formula	symmetry	system	theory	remark	result
La2SnO5	Pnma	-	ML-r2SCAN	-	high-frequency dielectric constant ε∞ 4.1
CdTe(001) covered by VAu2	-	-	ML-r2SCAN with HSE06 band edges	this method failed a lab check	Schottky barrier height for electrons 0.4 eV
RaCo2(PO4)2·H2O	C2	-	ML-r2SCAN+U	-	mh 13 m0
thorium nitride iodide	P4/nmm	Nb substitutional on Th (NbTh)	ML-HSE06	further charges may be stable	(0/+) defect level above the top of the valence band 1.7 eV